Surrogate-model predictions

ML-predicted HSE gives a Sc substitutional on Si neighboring a Sr substitutional on Hf in hafnium orthosilicate (HfSiO4) [I41/amd, no. 141] (remark: shallow levels aren't counted) a (2+/+) double donor level above the valence band of 0.2 eV.

ML-estimated HSE predicts that a La substitutional on Hf neighboring a Zr-on-O antisite in hafnium zirconate (HfZrO4) [Pc, no. 7] (ordered alloy structure) has a pair binding energy ((La(Hf)–Zr(O))′ formed from La(Hf)′ + Zr(O)^{×}, positive means attraction) of 0.59 eV.

surrogate HSE predicts that vacancy-assisted diffusion of substitutional Se on O sites in rock-salt magnesia [Fm-3m, no. 225] (doubly positive) has a migration barrier of 2.87 eV.

estimated r²SCAN gives Sr migration by the interstitial mechanism in GeO2 [P42/mnm] (rutile, charge +2) a migration barrier of 0.82 eV.

surrogate HSE gives a Sr substitutional on Al neighboring an Al vacancy in θ-aluminium oxide [C2/m, no. 12] a pair binding energy ((Sr(Al)–V(Al))′′ formed from Sr(Al)′ + V(Al)′, positive means attraction) of 0.86 eV.

ML-predicted HSE gives a B substitutional on Si neighboring an I substitutional on O in α-quartz silicon dioxide [P3221, no. 154] (remark: shallow levels aren't counted) a (0/−) acceptor level above the valence band of 7.47 eV.

ML-HSE gives a Be substitutional on La neighboring a Cu interstitial defect in hexagonal lanthanum(III) oxide [P-3m1, no. 164] a pair binding energy (neutral pair from neutral constituents, positive means attraction) of 4.74 eV.

estimated HSE predicts that a Ca substitutional on Ga neighboring a F substitutional on O in indium gallium zinc oxide (InGaZnO4) [P2/m, no. 10] (ordered alloy structure) (remark: shallow levels aren't counted) has a (+/0) donor level above the valence band of 0.21 eV.

estimated HSE predicts that N hopping between interstitial positions in rhombohedral lanthanum aluminum oxide [R-3c, no. 167] (triply positive) has a migration barrier of 1.07 eV.

surrogate r²SCAN gives Au migration by the vacancy mechanism in TiC [Fm-3m] (rock-salt, on C's site, paired with a vacancy of C) a migration barrier of 4.98 eV.

ML-predicted HSE gives a Cl interstitial defect neighboring a Li interstitial defect in cubic gallium(III) arsenide (remark: shallow levels aren't counted) a (2+/0) transition level above the valence band of 0.41 eV.

ML-predicted HSE gives an Ag substitutional on In neighboring a F interstitial defect in cubic indium sesquioxide (remark: shallow levels aren't counted) a (−/2−) double acceptor level below the conduction band of 0.89 eV.